Properties predicted by machine learning for known or invented materials (not first-principles results)

La3ScS6 in P21/m
functional: ML-HSE06
estimated band-gap energy: 1.74 eV

Pb2SiSe4 in P21/c
functional: ML-r2SCAN+rVV10
remark: without LO-TO splitting
top zone-centre optical mode: 440 cm⁻¹

Hf2PtC in No. 194, (0001) surface
functional: ML-RPBE
E_ads of CO (RPBE): -2.26 eV

Zr2V3Fe in I-43m, Fe and V on each other's sites, charge: 0
functional: ML-r²SCAN
formation energy of a close antisite pair: 0.09 eV

Cs7SrSn2Br11Cl2 in No. 15
functional: ML-HSE06
estimated band-gap energy: 3.86 eV

α-Mg3Sb2(0001) on hexagonal ZnO(0001)B, fit 2
functional: ML-r2SCAN+rVV10 with HSE06 band edges
valence band lineup (Mg3Sb2 measured from ZnO): 2.56 eV

CdSe(0001) contacted by RhO2
functional: ML-r²SCAN
specific interfacial energy: -0.03 J/m2

Ba5TbPaNb4O19 in No. 15, (10-1) surface
functional: an ML model of the study of adsorption in HSE06 (starting from r2SCAN's structures)
OH adsorption energy (HSE06): 1.28 eV

amorphous As72Mg19La9 oxynitride with 36% N
functional: ML-r²SCAN
remark: a learned potential made the glass
energy of formation: -1.62 eV/atom

Cu2Fe5Mg in No. 123
functional: ML-r²SCAN
modulus of rigidity (G): 51 GPa

HfNbCu2Si4 in No. 99
functional: ML-r²SCAN
plasma energy ħω_p: 3.09 eV

amorphous Ta57Ti30Hf13 oxide
functional: ML-r2SCAN+rVV10
remark: a learned potential made the glass
formation energy E_f: -3.18 eV/atom

amorphous Si44Al44Y12 oxide
functional: ML-r2SCAN+rVV10
remark: a learned potential made the glass
density (d): 2.98 g/cm3

amorphous B45Si38Y17 oxynitride with 43% N
functional: ML-r2SCAN+rVV10
remark: a learned potential made the glass
Young's modulus: 101 GPa

Au(001) on TaSi2(0001) (C40 structure)
functional: ML-r2SCAN+rVV10
remark: this method failed a lab check
W_sep: 2.93 J/m2

interface between amorphous Ga0.5Si0.5O1.07N0.46 and monolayer WS2
functional: ML-r2SCAN with hybrid band edges
remark: a learned potential made the glass; this method failed a lab check
conduction band offset (barrier for electrons): 0.80 eV

CuSb2S4O16 in No. 2, V_Cu^{×}, Cu-rich regime
functional: ML-r²SCAN
defect formation enthalpy ΔH_f: 3.61 eV

Sr2SiO4 in P21/c, N on O's site
functional: ML-r2SCAN with HSE06 band edges
remark: further charges may be stable
E(0/−) - E_VBM: 2.77 eV

Ca3SnTe4 in P4/mmm
functional: ML-r²SCAN
lattice contribution to the thermal conductivity at 300 K (directional average, single isotope per element, r2SCAN + BTE): 2.86 W/m-K

RbIr4ZnAl2Ge in No. 107
functional: ML-r2SCAN+rVV10
formation enthalpy: -0.51 eV/atom

ZnO(000-1) contacted by TaRu
functional: ML-r²SCAN
specific interfacial energy: -1.31 J/m2

a-Pd–Fe–Y (60 at.% Pd, 25 at.% Fe and 15 at.% Y)
functional: ML-r²SCAN
remark: a learned potential made the glass; the modulus is about 15% above a fully relaxed glass's
Young's modulus: 82 GPa

Sr26CaO27 in No. 225, V_O^{×}, O-rich regime
functional: ML-r²SCAN
defect formation enthalpy ΔH_f: 6.77 eV

non-crystalline niobium silicon magnesium oxide (Si/(Nb+Si+Mg) = 0.11, Mg/(Nb+Si+Mg) = 0.04)
functional: ML-r²SCAN
remark: a learned potential made the glass
static dielectric constant ε_0: 19.8

PrW2Si2C in No. 123, (103) surface
functional: ML-r²SCAN
work function Φ: 4.04 eV

Sb2SiTe4 in No. 166
functional: ML-r2SCAN+rVV10
lattice contribution to the thermal conductivity at 300 K (directional average, single isotope per element, r2SCAN + BTE): 1.41 W/m-K

ScCaN in No. 63
functional: ML-r²SCAN
formation enthalpy: -1.23 eV/atom

InP(110) contacted by Hf2Au
functional: ML-r2SCAN with HSE06 band edges
remark: this method failed a lab check
Schottky barrier height for electrons: 0.25 eV

Ca3MgSe4 in No. 65, V_Mg^{×}, Mg-rich regime
functional: ML-r²SCAN
defect formation enthalpy ΔH_f: 5.11 eV

CuZn(110) bonded to CaZrO3(001) (orthorhombic perovskite structure)
functional: ML-r2SCAN+rVV10
remark: this method failed a lab check
W_sep: 1.04 J/m2

SrPb2BiAuS5 in No. 8
functional: ML-r2SCAN, quasi-harmonic to first order
mean linear thermal expansion coefficient at 300 K from r2SCAN: 15.8 ×10⁻⁶ K⁻¹

interface of β-Al0.75In0.25GaO3 with β-AlGaO3, strained to β-Al0.5Ga1.5O3 (010)
functional: an ML model of a dielectric-dependent hybrid + SOC
remark: this method failed a lab check
conduction band lineup (β-AlGaO3 measured from β-Al0.75In0.25GaO3): 0.62 eV